Approximate values: calculated results with some random noise added.

The entry for Hg0.25Mg0.75Se0.0625Te0.9375/MgTe on CdTe(001) records the approximate HSE06+SOC valence band offset E<sub>v</sub>(first layer) − E<sub>v</sub>(second layer) as 0.3 eV.
With approximate r2SCAN with HSE06 band edges, the Schottky barrier Φ<sub>n</sub> for the YIn<sub>3</sub>/Ga<sub>2</sub>AsSb (001) contact (remark: this method failed its lab check) is 0.05 eV.
Evaluating the lowest calculated energy vs. the NN pair (charge 0, separation 5.67 Å) for Be on Ga's site next to Sn on Ga's site in zinc-blende GaAs (F-43m) with approximate r²SCAN gives about -0.21 eV.
The approximate r2SCAN with HSE06 band edges prediction for the Schottky barrier Φ<sub>p</sub> of the ScPt<sub>3</sub>/InGaP<sub>2</sub> (001) contact (remark: this method failed its lab check) is 1.12 eV.
What does approximate r2SCAN with HSE06 band edges give for the Schottky barrier Φ<sub>n</sub> of In on AlGaN2(000-1) (remark: this method failed its lab check)? 2.4 eV.
For the metastable (6-/5-) charge transition level below the CBM for a P–P defect pair (PSi–PSi) in zircon-type HfSiO<sub>4</sub> (remark: some electrons of P_Si–P_Si(-6) may be the host's own; P_Si–P_Si(-6) may not be converged; the host may rearrange around P_Si–P_Si(-6)), the approximate HSE value is about 1.27 eV.
Next is a (21-30) ruthenium grain boundary with the atom at its small-volume site removed, where approximate r2SCAN (Ansatz, relaxing) puts the grain boundary segregation energy per defect at about -3.06 eV.
Next is V<sub>Rh</sub>-mediated Mg<sub>Rh</sub> diffusion in fcc Rh, where approximate r²SCAN puts the Q<sub>d</sub> at 4.0 eV.
We report the approximate r²SCAN pair binding energy (C<sub>Ga</sub><sup>•</sup> + Sn<sub>Ga</sub><sup>•</sup> ⇌ (C<sub>Ga</sub>–Sn<sub>Ga</sub>)<sup>••</sup>, energy cost of separating the pair) for C on Ga's site next to Sn on Ga's site in wurtzite GaN (P63mc) as about -0.8 eV.
We report the approximate r2SCAN+rVV10 with HSE06 band edges conduction band offset E<sub>c</sub>(film) − E<sub>c</sub>(substrate) for a Cs2PtCl6(110) (Fm-3m)/SrMg2As2(10-11) (P-3m1) stack as -1.43 eV.
Based on approximate r²SCAN, the pair binding energy (Ba<sub>Hf</sub><sup>•</sup> + Zr<sub>Hf</sub><sup>×</sup> ⇌ (Ba<sub>Hf</sub>–Zr<sub>Hf</sub>)<sup>•</sup>, energy cost of separating the pair) for a Zr–Ba defect pair (ZrHf–BaHf) in monoclinic HfO<sub>2</sub> (remark: the host may rearrange around Ba_Hf–Zr_Hf(+1); a lower state of Ba_Hf–Zr_Hf(+1) may be missing; the host may rearrange around Ba_Hf(+1); a lower state of Ba_Hf(+1) may be missing) is estimated at about -0.1 eV.
In the case of a film of NaCl-type HoAs (100) on cubic GaAs (100) (remark: this method failed a lab check: a barrier's change between two metals on one substrate; 4f levels left out), the Schottky barrier Φ<sub>p</sub> from approximate r2SCAN+rVV10 with HSE06 band edges is about -0.3 eV.
In this work, the work of separation without relaxation for the ZrSiSe/1L-InSe contact at the approximate r2SCAN+rVV10 level is 0.92 J/m2.
As for a film of orthorhombic HfSi (110) on cubic MnSe (100) (remark: this method failed a lab check: a barrier's change between two metals on one substrate), the Schottky barrier Φ<sub>p</sub> with approximate r2SCAN+rVV10 with HSE06 band edges comes out at 1.6 eV.
Based on approximate HSE, the pair binding energy (neutral pair from neutral constituents, energy cost of separating the pair) for a Ga–F defect pair (GaSi–FC) in 4H-SiC (P6<sub>3</sub>mc) is estimated at about 4.0 eV.
